Estimates, from a fitted model

# ML-estimated band-gap energy [electronvolts]; ML-estimated formation enthalpy [eV per atom]
Pr2NiZrO6 | 3.15, -3.3
Cl₁.₆CoI₂.₄K₂ | 2.87, -1.4
Bi₂Te₁.₆Se₁.₄ | 0.22, -0.22
Ti(AuTe)3 | 0.39, -0.34
Zn₀.₉₁Y₀.₀₉O (zinc yttrium oxide) | 3.23, -2.0
Eu₈Sb₂S₁₅ | 1.50, -1.8
LiBiSe2 | 0.21, -0.73
O₀.₃S₀.₇ | 2.86, -0.48
Ag₂MnSnSe₄ (silver manganese tin selenide) | 1.28, -0.42
Tl0.08In0.92N | 0.92, -0.06
NaTbSe₂ (sodium terbium selenide) | 2.96, -1.9
Cs₂VAgSe₄ (cesium vanadium silver selenide) | 1.41, -0.9
GaSbS₄ | 2.53, -0.47
Mg(GaC)₂ [P3̄m1] | 2.00, 0.01
TeI₀.₆F₅.₄ | 3.39, -1.9
CoAl0.16Cr1.84O4 | 2.87, -2.2
Al0.96In0.04As | 2.23, -0.57
Al₀.₅₆In₀.₄₄N (aluminum indium nitride) | 3.08, -0.9
BiCl1.5F1.5 | 3.82, -1.7
LiMn₀.₁₅Sb₃Pb₀.₈₅S₆ | 1.29, -0.50
Bi₁.₃Sb₀.₇Se₃ | 0.75, -0.27
BaRhPb₂O₆ (barium rhodium lead oxide) | 0.75, -1.5
MnCeS3 | 0.92, -1.7
Zn(BH₄)₂ | 6.80, -0.03